- niobium oxide (Nb2O5) (Cmcm), at 300 K: ML-r2SCAN phonon thermal conductivity of the isotopically pure crystal 7 W/m·K
- MgZn3O4 (P-43m), (210) surface: ML-r2SCAN surface energy σ 1.6 J/m^2
- Sr6Zr7Ti(BO3)14 (R-3): ML-r2SCAN predicted E_gap 0.8 eV
- potassium niobium selenide (K3NbSe4) (Pnma), selenium-site bromine: ML-r2SCAN+rVV10 with HSE06 band edges (remark: further charges may be stable) charge-state transition level (+/0) referenced to the VBM 1.8 eV
- Li5NbO5 (C2/m): ML-PBE0 predicted E_gap 5.6 eV
- ScNi2Ga–ZnSe(001) interface: ML-r2SCAN with HSE06 band edges (remark: this method failed a lab check) electron injection barrier 0.6 eV
- SrY3Fe4B8Ir4Rh2 (Fmmm): ML-r2SCAN predicted E_gap 0.0 eV
- silver copper tantalum oxide (Ag3CuTa12O32) (P222): ML-HSE06 predicted E_gap 2.7 eV
- interface of In0.25Al0.25Ga0.5As with ZnS0.3125Se0.625Te0.0625 grown on GaAs0.8125Sb0.1875(110): ML-HSE06+SOC (remark: this method failed a lab check) valence band step from the second layer to the first layer 0.8 eV
- lanthanum calcium manganese oxide (LaCa6Mn3O12) (P2/c), (010) slab: ML-r2SCAN surface energy σ 1.0 J/m^2
- WGe2–3C-SiC(110) interface: ML-r2SCAN interfacial energy γ 2.5 J/m^2
- a-TeO2–TiO2 (88 mol% TeO2, 12 mol% TiO2): ML-r2SCAN with HSE06's shift (remark: a learned potential made the glass; this method failed a lab check) predicted Tauc optical gap 3.5 eV
- Cu2SiSe2S (Cmc21), (100) slab, from the bulk band edges: ML-HSE06 E_vac − E_VBM 5.4 eV
- Bi (C2/m), dilute Cr solute: ML-r2SCAN+rVV10 solution enthalpy referenced to the pure solute element 1.3 eV
- scheelite-type CaWO4, (101) slab, from the bulk band edges: ML-r2SCAN E_vac − E_VBM 6.5 eV
- ScAl8SiSnB (P-6m2), (0001) slab: an ML model of the study of adsorption in HSE06 (starting from r2SCAN's structures) HSE06 adsorption energy of OH -0.9 eV
- a-(Al2O3)0.367(Nb2O5)0.339(La2O3)0.128(SiO2)0.165: ML-r2SCAN+rVV10 (remark: a learned potential made the glass) elastic modulus (E) 94 GPa
- Pb in the Au matrix (T = 600 K): ML-r2SCAN Gibbs energy of GB segregation -0.5 eV
- Ca3IrGe3 (C2/m): ML-r2SCAN formation energy per atom -0.7 eV/atom
- Al0.9Y0.1O1.5/GaN interface: ML-r2SCAN with hybrid band edges (remark: a learned potential made the glass; this method failed a lab check) conduction band offset (insulator minus the semiconductor) 2.4 eV
- Zr0.7Ga0.3O1.85/4H-SiC interface: ML-r2SCAN with hybrid band edges (remark: a learned potential made the glass; this method failed a lab check) conduction band offset (insulator minus the semiconductor) 0.4 eV
- W5Si3 on Si(110): ML-r2SCAN interfacial energy γ 1.4 J/m^2
- BeSnGeAsP (I41md): ML-r2SCAN+rVV10 shear modulus 49 GPa
- a-Si26S74 (at.%): ML-HSE06 (remark: a learned potential made the glass) predicted band gap excluding tail states 3.8 eV
- Sc (Cmce), Ga in dilute solid solution: ML-r2SCAN+rVV10 solution enthalpy referenced to the pure solute element -1.2 eV
- Ta17CoAgSb3Se6 (Cm): ML-HSE06 predicted E_gap 0.0 eV
- P (Cmce), dilute substitutional germanium: ML-r2SCAN+rVV10 solution enthalpy referenced to the pure solute element 0.1 eV
- sodium silver phosphide (Na3Ag3P2) (R-3m): ML-r2SCAN+rVV10 hole effective mass 0.4 mₑ
- β-Al0.5Ga1.5O3/β-AlIn0.5Ga0.5O3 on β-Al0.5In0.25Ga1.25O3(010): an ML model of a dielectric-dependent hybrid+SOC (remark: this method failed a lab check) conduction band step from the first layer to the second layer -0.4 eV
- InAlBi2 (P3), (10-10) surface: ML-r2SCAN+rVV10 work function Φ 4.2 eV
- Sc3CoZn2 (P4/mmm): ML-r2SCAN predicted E_gap 0.0 eV
- LiBr(110) [Fm-3m]/BaMgF4(010) [Cmc21] interface: ML-r2SCAN+rVV10 (remark: this method failed a lab check) ideal work of separation 0.5 J/m^2